Read every value below as a machine-learned estimate of what the stated method would give, not as a calculation or measurement. Some random noise has been added.

As for TaB (111) (CrB type) coated with NiAl (110), with 13.9 atoms of B per square nanometre at the boundary (remark: this method has passed no lab check, and failed one on pairs that react), the interfacial work of separation (both surfaces relaxed, impurity retained by the one that binds it more strongly) with ML-estimated r2SCAN+rVV10 comes out at about 3.4 J/m2.
Here the Eb (neutral defects, energy cost of separating the pair) for the Ag(Ge)-Bi(Ge) associate in zinc-blende Si0.5Ge0.5 (alloy in an ordered configuration) is given by ML-estimated HSE as 0.6 eV.
ML-estimated HSE puts the interstitial detachment energy (cost of moving the added interstitial far from the cluster, all species neutral) for the complex formed when an interstitial vanadium atom joins a vacancy whose nearest neighbours include four In in Si at about 1.13 eV.
The relaxed adhesion energy (work per area to split the interface, minimized over which surface keeps the impurity) for the interface between Ag (001) and Ta-terminated Ta$_{2}$B (001) (CuAl2 type) containing 10.5 atoms of O per square nanometre (remark: not checked against measurements), according to ML-estimated r²SCAN, is 0.30 J/m2.
